Estimates, from a fitted model

# ML-estimated Young's modulus [GPa]; ML-estimated Debye temperature [K]; ML-estimated shear modulus G [GPa]; ML-estimated room-temperature thermal conductivity [W m⁻¹ K⁻¹]; ML-estimated mean atomic volume [Å³]
NbAl2 230 526 93 25.7 16.1
NdAsO3 120 363 46.8 2.27 13.9
Al0.6Tm0.2Co6.32W0.88 240 425 91 13.3 11.9
Mo0.5Ti0.5B4 512 991 219 35.9 8.1
ZnNi2Sb2W 150 299 58 8.8 17.1
Ti0.36Ta0.3655Lu0.0645V0.21C 470 646 197 15.4 10.7
Ti0.54Ta0.22V0.168Nb0.072C 480 741 202 18.8 10.4
Ga4Se3 63 254 25.2 1.58 23
SiC0.85Au0.15 310 718 128 21.4 11.5
Co3SbN2 210 408 80 15.1 11.2
P42/mnm Ti2.58Co2Mg0.42 140 412 54 22.1 14.3
Rb3LaMn3Te6 30 155 11.9 0.78 36
Gd3ScO6 170 415 67 4.46 14.6
Ga0.97Co0.03N 270 615 111 65 11.5
Sc0.66Ta0.33V0.006Ti0.004C 350 625 147 19.1 12.0
Ti7Mn3C7N3 380 774 157 17.8 9.7
P-3m1 MgGa2Si2 80 354 33.1 8.0 19.2
Ti0.25Hf0.75C0.33N0.58 430 542 180 30.3 11.8
Ni0.39Cu0.61 160 383 60 141 11.4
Ni2Ti 220 440 82 14.5 12.4
Zr2Al0.41Sb0.59C 220 454 91 19.3 17.2
Al0.8Co6.32Se0.44Li0.44 170 393 64 16.1 12.0
Al0.07Ga0.93 78 280 29.2 44.5 18.8
Fm-3m Ti0.87Hf0.13N 450 742 187 44.2 9.9